Estimates for ideal, clean interfaces

surrogate r2SCAN+rVV10 predicts that P2_1/c Pd7Se2(10-1)/Pm-3m KMgF3(100) (remark: this method failed a lab check: work of separation) has a work per unit area to separate the interface into two free surfaces of 0.53 J m-2. surrogate r2SCAN+rVV10 gives Cmcm ScGe2(010)/C2/m Nb2Se(100) a work per unit area to separate the interface into two free surfaces of 1.92 J m-2. surrogate r2SCAN+rVV10 predicts that C2/m Pt3Si(10-1)/C2/c Ba2ZnO3(001) (remark: this method failed a lab check: work of separation) has a work per unit area to separate the interface into two free surfaces of 1.93 J m-2. surrogate r2SCAN+rVV10 gives Pm-3m NiAl(111)/Fm-3m HfO2(111) (remark: this method failed a lab check: work of separation) a work per unit area to separate the interface into two free surfaces of 1.28 J m-2. surrogate r2SCAN+rVV10 gives P6/mmm FeSn(10-10)/I4_1/a SrMoO4(001) (remark: this method failed a lab check: work of separation) a work per unit area to separate the interface into two free surfaces of 0.5 J m-2. surrogate r2SCAN+rVV10 gives Fm-3m InTe(110)/P6_3/mmc NbSe2(0001) a work per unit area to separate the interface into two free surfaces of 0.51 J m-2. surrogate r2SCAN+rVV10 gives I4/mmm Y2BiO2(103)/Fm-3m HfC(100) a work per unit area to separate the interface into two free surfaces of 1.49 J m-2. surrogate r2SCAN+rVV10 gives Cmce BaB2Se6(001) on Pnma YScO3(001) a work per unit area to separate the interface into two free surfaces of 0.51 J m-2. surrogate r2SCAN+rVV10 predicts that R-3m Ti5Al2C3(0001)/Fm-3m GeTe(111) (remark: this method failed a lab check: work of separation) has a work per unit area to separate the interface into two free surfaces of 3 J m-2. surrogate r2SCAN+rVV10 predicts that Im-3m Mo(100)/Cmcm ZrSi(010) has a work per unit area to separate the interface into two free surfaces of 4.22 J m-2. surrogate r2SCAN+rVV10 predicts that I4/mcm Mo5Si3(100)/Cmcm CaAg(010) has a work per unit area to separate the interface into two free surfaces of 2.02 J m-2. surrogate r2SCAN+rVV10 gives P-3m1 Tm2O2S(0001)/F-43m CdTe(110) a work per unit area to separate the interface into two free surfaces of 0.34 J m-2. surrogate r2SCAN+rVV10 gives Fm-3m Al(110)/I-4 Zr3Te(100) a work per unit area to separate the interface into two free surfaces of 2.74 J m-2. surrogate r2SCAN+rVV10 predicts that the Os(0001)/Ti-terminated Mn5Si3-type Ti5Si3(0001) interface (remark: this method has passed no lab check, and failed one on pairs that react) has a reversible work per unit area to separate the interface into two free surfaces of 4.37 J m-2. surrogate r2SCAN+rVV10 predicts that I4/mmm TiAl3(112)/Fm-3m Th(111) has a work per unit area to separate the interface into two free surfaces of 2.56 J m-2. surrogate r2SCAN+rVV10 predicts that Fm-3m Al(111) on Pnma Ni3B(010) has a work per unit area to separate the interface into two free surfaces of 4.61 J m-2. surrogate r2SCAN+rVV10 predicts that Fm-3m InTe(100) on P63/mmc Zr3Al3C5(0001) has a work per unit area to separate the interface into two free surfaces of 1.62 J m-2. surrogate r2SCAN+rVV10 gives Fm-3m YH2(111)/Cmcm Hf3AlN(010) a work per unit area to separate the interface into two free surfaces of 2.31 J m-2. surrogate r2SCAN+rVV10 predicts that Fm-3m Co2MnGe(110) on Immm K2PtS2(011) (remark: this method failed a lab check: work of separation) has a work per unit area to separate the interface into two free surfaces of 0.89 J m-2. surrogate r2SCAN+rVV10 gives Pm-3m TmIn3(111)/I4/mcm Fe2B(211) a work per unit area to separate the interface into two free surfaces of 2.59 J m-2. surrogate r2SCAN+rVV10 predicts that Pm-3m Ti3InN(111) on R-3 CrCl3(0001) (remark: this method failed a lab check: work of separation) has a work per unit area to separate the interface into two free surfaces of 0.65 J m-2. surrogate r2SCAN+rVV10 predicts that Cmcm ZrSi(001) on R-3m B13C2(0001) has a work per unit area to separate the interface into two free surfaces of 3.19 J m-2. surrogate r2SCAN+rVV10 predicts that Fm-3m PbS(100) on F-43m AlSb(110) has a work per unit area to separate the interface into two free surfaces of 0.78 J m-2. surrogate r2SCAN+rVV10 gives Fm-3m Cu(100)/Pnnm InS(010) (remark: this method failed a lab check: work of separation) a work per unit area to separate the interface into two free surfaces of 1.75 J m-2.